Rough figures, taken from calculations and perturbed at random.

The approximate r²SCAN prediction for the migration barrier along [0 1 0] of Al hopping between interstitial positions in ordered crystalline ZnGaInO4 (charge state +3) (remark: r2SCAN's barrier changed by +0.46 eV from the smaller supercell to the larger, so it may not be converged in the cell's size; In r2SCAN a form with the displaced host atom further from the guest, or the host further rearranged, lies up to 0.2 eV below the lowest compact form) is 1.6 eV.
For Co hopping between interstitial positions in cuprite Cu2O (charge state +1, unpaired electrons: 2) (remark: The search reached its limit of time before it had tried every likely hop, so a lower path is likelier than usual), the barrier to long-range migration in three dimensions expected from approximate r²SCAN is about 0.66 eV.
The table lists the approximate r²SCAN barrier to long-range migration in three dimensions for vacancy-mediated Zr diffusion on the Sn sublattice in rutile SnO2 (charge state -4) as about 3.04 eV.
The approximate HSE data give the migration barrier along [1 -1 0] for Sb hopping between interstitial positions in rutile SnO2 (charge state +3) as 1.58 eV.
